1. Zn3GaN3 (P6_3/mmc, #194): ML-PBEsol ΔHf -0.06 eV/atom
2. Sc2AuSi2 (P4/mbm, #127): ML-r2SCAN bulk modulus 117 GPa